Crystal  Symmetry  Method  Onset of direct absorption at 1 per μm [eV]
Rb4H2ClF  Imma  ML-r²SCAN+rVV10 shifted to the HSE06 gap  4.75